Machine-learning estimates, not calculations

[surrogate HSE06] beta-SiC, complex of Be at a Si site and an extra, interstitial H atom: binding energy for E_F pinned at the conduction band's bottom = 1.87 eV
[ML-predicted HSE06] wurtzite AlN, complex of a Fe_Al substitution and substitutional Li on the Al sublattice (remark: shallow levels aren't counted): thermodynamic -1/-2 level above the valence band = 1.94 eV
[estimated HSE06] c-Si, interstitial Na atom as a nearest neighbour of the Cl interstitial: complex binding energy for total charge 0 = 0.6 eV
[ML-HSE06] CuAu-I ordered InGaAs2 (space group P-4m2), fluorine on the arsenic site next to antimony at an indium site, an ordered alloy: pair binding energy for a Fermi level at the valence band's top = -0.27 eV